Approximate values from a learned model for known or invented materials (not first-principles results).

We ran ML-r2SCAN+rVV10 on the RhTe2/ML GeSe junction and found that its unrelaxed interfacial cleavage energy is 0.40 J/m².